Surrogate-model predictions

Compound	System	Method	Remark	-1/-3 ionization level above the VBM [eV]
polar orthorhombic HfO2	nearest-neighbour configuration of the Ta-on-Hf substitution and an extra Fe atom between lattice sites	surrogate HSE06	shallow levels aren't counted	5.21